Estimates from a network trained on simulations (not simulated directly).

Calculations on TaTi3Nb4B7 (I-4m2) with ML-r²SCAN yield an energy of formation of -0.8 eV per atom.
With ML-r²SCAN, we obtain for Rb9Pb4WO16 (P-1) an energy of formation of -1.5 eV per atom.
Calculations on La13Gd3O24 (C2, monoclinic) with ML-r²SCAN yield an energy of formation of -3.7 eV per atom.
Calculations on CsLi2Be6(BO3)5 (C2, monoclinic) with ML-r²SCAN yield an energy of formation of -2.7 eV per atom.
Calculations on BaAgAl3 (P-3m1, trigonal) with ML-r²SCAN yield an energy of formation of -0.2 eV per atom.
Calculations on Ti3AuSn5 (P-1, triclinic) with ML-r²SCAN+rVV10 yield an energy of formation of -0.2 eV per atom.
Calculations on SrCaLa5Y5Se12 (C2/m, monoclinic) with ML-r²SCAN yield an energy of formation of -2.2 eV per atom.
With ML-r²SCAN, we obtain for LaRh3Si7 (P-3m1, trigonal) an energy of formation of -0.6 eV per atom.
Calculations on Ir8ZnIn3 (R3m, rhombohedral) with ML-r²SCAN yield an energy of formation of -0.1 eV per atom.
With ML-r²SCAN, we obtain for LiAlBF7 (P1, triclinic) an energy of formation of -3.4 eV per atom.
With ML-r²SCAN+rVV10, we obtain for NaSr2IO6 (P21/c, monoclinic) an energy of formation of -2.1 eV per atom.
Calculations on V8W (Fmmm, orthorhombic) with ML-r²SCAN yield an energy of formation of 0.0 eV per atom.
With ML-r²SCAN, we obtain for Sc5N2As2 (Cmce, orthorhombic) an energy of formation of -1.6 eV per atom.
With ML-r²SCAN+rVV10, we obtain for Ba4Pu2GeBr8 (P2/c, monoclinic) an energy of formation of -2.0 eV per atom.
Calculations on SrZn2O3 (Cc, monoclinic) with ML-r²SCAN yield an energy of formation of -2.0 eV per atom.
Calculations on CdTc2O8 (Pc) with ML-HSE yield an energy of formation of -1.3 eV per atom.